Rough figures, taken from calculations and perturbed at random.

With approximate r2SCAN, the energy barrier for migration within the (0 0 1) plane for B migration by the interstitial mechanism in Si2N2O (Cmc21, orthorhombic, charge -1) is about 3.08 eV.
The approximate r²SCAN+rVV10 with HSE06 band edges prediction for the p-type SBH of GeO2 (10-11) [P3121] with an Ir (111) [Fm-3m] overlayer (remark: this method failed a lab check: a barrier's change between two metals on one substrate) is about 4.2 eV.
Turning to Ta on Hf's site next to interstitial O in HfZrO4 (Pc, an ordered alloy) (remark: the host may rearrange around Ta_Hf–O_i(-4); some electrons of Ta_Hf–O_i(-4) may be the host's own; the host may rearrange around Ta_Hf–O_i(-7); Ta_Hf–O_i(-7) may not be converged; some electrons of Ta_Hf–O_i(-7) may be the host's own), the approximate r2SCAN (-4/-7) charge transition level above the VBM amounts to about 5.10 eV.
In the approximate LDA (Quantum ESPRESSO, on a learned potential's structure, mesh ang: 32) description of the Ru(10-13) GB with S_Ru at the expanded site, the average segregation energy per defect is about -0.5 eV.
Question: For a S dopant on an O site paired with a W dopant on a Hf site in monoclinic hafnium(IV) oxide (remark: a level of S_O–W_Hf may be missing), what is the (+2/+1) charge transition level above the VBM in approximate r2SCAN? Answer: 2.54 eV.
Modelling Cu_i at the Si0.75Ge0.25/Si(001) heterointerface (at a coverage of 0.84 × 10¹⁴ atoms cm⁻²) (remark: the alloy is an ordered stand-in) with approximate r2SCAN, one finds that the segregation energy from bulk Si0.75Ge0.25 is about -0.06 eV.
Using approximate HSE06, we find that the metastable (+2/+1) charge transition level below the CBM for a vacant O site paired with an interstitial H atom in hafnium(IV) oxide (Pca21, no. 29) (remark: the atom fills the vacancy) is about 5.47 eV.
